According to ML-r²SCAN, the Ba–Sr antisite pair in FeSr2BaO4F (space group I4/mcm) (charge: 0) has a swap energy ΔE_swap for two nearby atoms of 0.65 eV.
According to ML-r²SCAN+rVV10, the S–Mn antisite pair in Hf3MnS8 (space group R-3m) (charge: 0) has a swap energy ΔE_swap for two nearby atoms of 4.50 eV.
According to ML-r²SCAN, the Sr–Er antisite pair in CuErSrS3 (space group Cmcm) (charge: 0) has a swap energy ΔE_swap for two nearby atoms of 1.60 eV.
According to ML-r²SCAN, the Ru–B antisite pair in Ru2BC (space group P6_3/mmc) (charge: 0) has a swap energy ΔE_swap for two nearby atoms of 4.75 eV.
At the ML-r²SCAN level, the Al–Pd antisite pair in Pd3GaAl2Mg7Sr (space group I4mm) (charge: 0) shows a swap energy ΔE_swap for two nearby atoms of 0.51 eV.
At the ML-r²SCAN level, the La–Zn antisite pair in Mn4ZnLa (space group F-43m) (charge: 0) shows a swap energy ΔE_swap for two nearby atoms of 0.89 eV.
At the ML-r²SCAN level, the O–Se antisite pair in yttrium oxyselenide (space group P-3m1) (charge: 0) shows a swap energy ΔE_swap for two nearby atoms of 3.83 eV.
At the ML-r²SCAN level, Ti and Mg on each other's sites in MgTiO3 (space group R3c) (charge: 0) shows a swap energy ΔE_swap for two nearby atoms of 0.99 eV.